Predictions of a model fitted to DFT for materials that may not exist (not first-principles results).

orthorhombic lanthanum aluminum telluride La2AlTe4 in Cmcm, No. 63 by ML-DFT-r2SCAN => bulk modulus 37 GPa
rhombohedral Hf2Sc4Cu2Si2GeB2 in R3m, No. 160 by ML-DFT-r2SCAN => bulk modulus 121 GPa
Mg2Zn3Ga2SiO10 in Aem2 by ML-DFT-r2SCAN => bulk modulus 149 GPa
tetragonal Ba-Mg-In compound Ba5Mg4In in P4/mmm, No. 123 by ML-DFT-r2SCAN => bulk modulus 18 GPa